Surrogate-model predictions

HfIr3(100) with a NiSb(10-11) overlayer; ML-estimated r2SCAN+rVV10; work of separation W_sep: 4.08 J/m2
P4/mmm FePt(101) on Pm-3n V3Sn(111); ML-estimated r2SCAN+rVV10; work of separation W_sep: 4.16 J/m2
Cmcm YSi(001) on Pnma CaH2(011); ML-estimated r2SCAN+rVV10 (remark: this method failed a lab check: work of separation); work of separation W_sep: 1.19 J/m2
Ti2AlC(0001) with a PrB6(111) overlayer; ML-estimated r2SCAN+rVV10; work of separation W_sep: 3.87 J/m2
Ta2C(01-11) with a Pd2Si(11-21) overlayer; ML-estimated r2SCAN+rVV10; work of separation W_sep: 3.46 J/m2
CdSiAs2(110) with a MgGeAs2(110) overlayer; ML-estimated r2SCAN+rVV10; work of separation W_sep: 1.43 J/m2
Ti2AlC(0001) with a LaPt2(111) overlayer; ML-estimated r2SCAN+rVV10; work of separation W_sep: 3.45 J/m2
BaSnF6(10-10) with a KF(100) overlayer; ML-estimated r2SCAN+rVV10; work of separation W_sep: 0.36 J/m2
Al(110) with a TbMg(100) overlayer; ML-estimated r2SCAN+rVV10; work of separation W_sep: 2.45 J/m2
Lu2Ti2O7(100) with a Ta5B6(010) overlayer; ML-estimated r2SCAN+rVV10 (remark: this method failed a lab check: work of separation); work of separation W_sep: 1.43 J/m2
SrMg2Bi2(0001) with a Sn(110) overlayer; ML-estimated r2SCAN+rVV10 (remark: this method failed a lab check: work of separation); work of separation W_sep: 0.73 J/m2
YPt3(110) with a PaN(100) overlayer; ML-estimated r2SCAN+rVV10; work of separation W_sep: 4.46 J/m2
Mg4Nb2O9(0001) with a Mg4Ta2O9(0001) overlayer; ML-estimated r2SCAN+rVV10; work of separation W_sep: 2.2 J/m2
LiPd(0001) with a Pr(0001) overlayer; ML-estimated r2SCAN+rVV10; work of separation W_sep: 2.98 J/m2
P63/m Ca5P3O12F(0001) on P63/mmc MoS2(0001); ML-estimated r2SCAN+rVV10; work of separation W_sep: 0.31 J/m2
Ca4Sb2O(001) with a Re(0001) overlayer; ML-estimated r2SCAN+rVV10 (remark: this method failed a lab check: work of separation); work of separation W_sep: 1.7 J/m2
WB(112) with a NbIr3(100) overlayer; ML-estimated r2SCAN+rVV10; work of separation W_sep: 5.25 J/m2
CdGeAs2(100) with a Mg(10-11) overlayer; ML-estimated r2SCAN+rVV10 (remark: this method failed a lab check: work of separation); work of separation W_sep: 1.28 J/m2
ScPt3(100) with a NiB(010) overlayer; ML-estimated r2SCAN+rVV10; work of separation W_sep: 3.41 J/m2
PbO(100) with an Ag2F(10-10) overlayer; ML-estimated r2SCAN+rVV10 (remark: this method failed a lab check: work of separation); work of separation W_sep: 0.7 J/m2
Rb2CaH4(001) with an As(0001) overlayer; ML-estimated r2SCAN+rVV10 (remark: this method failed a lab check: work of separation); work of separation W_sep: 0.25 J/m2
Co2FeAl(111) with a TiB2(0001) overlayer; ML-estimated r2SCAN+rVV10; work of separation W_sep: 5.08 J/m2
Ba2ZrO4(110) with a Pt(100) overlayer; ML-estimated r2SCAN+rVV10 (remark: this method failed a lab check: work of separation); work of separation W_sep: 1.56 J/m2
CdCN2(01-12) with a Mo2B(001) overlayer; ML-estimated r2SCAN+rVV10 (remark: this method failed a lab check: work of separation); work of separation W_sep: 2.14 J/m2
GdScO3(001) with a Sb2Se3(100) overlayer; ML-estimated r2SCAN+rVV10; work of separation W_sep: 0.62 J/m2
PbF2(111) (fluorite type)–W(110) interface; ML-estimated r2SCAN+rVV10 (remark: this method failed a lab check: a work of adhesion's change between two substrates); work of separation W_sep: 1.07 J/m2
Ca3GeO(110) with a WSe2(0001) overlayer; ML-estimated r2SCAN+rVV10; work of separation W_sep: 0.71 J/m2
AgAlS2(101) with a TbZn(110) overlayer; ML-estimated r2SCAN+rVV10 (remark: this method failed a lab check: work of separation); work of separation W_sep: 1.91 J/m2
SnS(100) with a Ni3Ge(111) overlayer; ML-estimated r2SCAN+rVV10 (remark: this method failed a lab check: work of separation); work of separation W_sep: 1.28 J/m2
NbSi2(0001) with a Ni2B(211) overlayer; ML-estimated r2SCAN+rVV10; work of separation W_sep: 4.3 J/m2
Ca3SiO(100) with a MgAu(110) overlayer; ML-estimated r2SCAN+rVV10 (remark: this method failed a lab check: work of separation); work of separation W_sep: 1.09 J/m2
Nb6C5(11-1) with a Lu(0001) overlayer; ML-estimated r2SCAN+rVV10; work of separation W_sep: 3.96 J/m2